# Estimates from a network trained on simulations for materials that may not exist

We ran ML-r2SCAN+rVV10 with HSE06 band edges on F substituting for Te in digallium pentatelluride (Cmc2₁) (in the growth that favours it most) (remark: further charges may be stable) and found that its defect formation energy at mid-gap is 1.19 eV.